Ge–As–S glass (27 at.% Ge, 21 at.% As and 52 at.% S) | an ML model of a learned potential | density ρ: 3.18 g/cm3
Sr7Ru8O24 [P4/mmm], Sr migration by the vacancy mechanism, path: the easiest | ML-r2SCAN on a learned potential's paths | activation energy for migration: 2.69 eV
PdSb2(100) on top of PbTe(100) | ML-r2SCAN+rVV10 (remark: this method failed a lab check) | work of separation per unit area: 0.54 J/m^2
SrMoO4(001) contacted by In(001) | ML-r2SCAN+rVV10 with HSE06 band edges (remark: this method failed a lab check) | n-type barrier height: 0.68 eV